According to ML-r²SCAN with HSE06's shift, amorphous Si0.63Nb0.37O1.963N0.148 (remark: a learned potential made the glass; this method failed a lab check) has an estimated Tauc gap of 4.23 eV.

At the ML-r²SCAN+rVV10 level, monolayer MoSe2 on ZrSiSe shows a unrelaxed work of separation of 0.29 J/m².

At the ML-r²SCAN+rVV10 level, Ba2HfS4 (110) (I4/mmm) covered by WC (11-20) (P-6m2), lattice match 2 (remark: this method failed a lab check) shows a work of separation of 1.67 J/m².

At the ML-r2SCAN meta-GGA level, the (10-14) face of Pb5SbI4 [R-3m] shows a surface energy of 0.15 J/m².

At the ML-r²SCAN+D3 level, amorphous Sb12Te88 (at.%) (remark: a learned potential made the glass) shows an estimated gap without tail states of 0.85 eV.

According to ML-r2SCAN meta-GGA, monoclinic InPO4·2H2O (remark: without LO-TO splitting) has a highest zone-center phonon of 3509 cm⁻¹.

According to ML-r2SCAN meta-GGA, a dilute Cu impurity in Ir (iridium) [Fm-3m] has a heat of solution from its element of 0.48 eV.

At the ML-r2SCAN meta-GGA level, the (211) face of Th2Cu3Sn5 [Ibam] shows a work function of 4.03 eV.